# Approximate values from a learned model for possibly hypothetical materials (not first-principles results)

amorphous Ag3As97 by ML-r2SCAN+rVV10 (remark: a learned potential made the glass) -> dens. 5.00 g cm⁻³
a-Ga₉₁As₉ (at.%) by ML-r2SCAN+rVV10 (remark: a learned potential made the glass) -> dens. 5.70 g cm⁻³
amorphous Se43Ga37In20 oxide by ML-r2SCAN+rVV10 (remark: a learned potential made the glass) -> dens. 4.87 g cm⁻³
non-crystalline In₂O₃–Ga₂O₃–SnO₂–WO₃ (27.5 mol% In₂O₃, 17.4 mol% Ga₂O₃, 29 mol% SnO₂, 26.1 mol% WO₃) by ML-r2SCAN+rVV10 (remark: a learned potential made the glass) -> dens. 6.50 g cm⁻³
amorphous La78Zn22 oxide by ML-r2SCAN+rVV10 (remark: a learned potential made the glass) -> dens. 6.16 g cm⁻³
non-crystalline Ta₂O₅–GeO₂ (96.1 mol% Ta₂O₅, 3.9 mol% GeO₂) by ML-r2SCAN+rVV10 (remark: a learned potential made the glass) -> dens. 7.42 g cm⁻³
non-crystalline Ge₁₇Te₇₁S₁₂ (at.%) by ML-r2SCAN+rVV10 (remark: a learned potential made the glass) -> dens. 5.15 g cm⁻³
non-crystalline HfO₂–La₂O₃ (96.9 mol% HfO₂, 3.1 mol% La₂O₃) by ML-r2SCAN+rVV10 (remark: a learned potential made the glass) -> dens. 9.30 g cm⁻³
non-crystalline Bi₂O₃–Ta₂O₅ (58 mol% Bi₂O₃, 42 mol% Ta₂O₅) by ML-r2SCAN+rVV10 (remark: a learned potential made the glass) -> dens. 8.41 g cm⁻³
a-Fe₇₂Co₁₄Zr₆Si₈ (at.%) by ML-r2SCAN (remark: a learned potential made the glass) -> dens. 7.48 g cm⁻³
amorphous Ta65B35 oxide by ML-r2SCAN+rVV10 (remark: a learned potential made the glass) -> dens. 6.00 g cm⁻³
amorphous Al60Mg40 oxynitride with 47% N by ML-r2SCAN+rVV10 (remark: a learned potential made the glass) -> dens. 2.94 g cm⁻³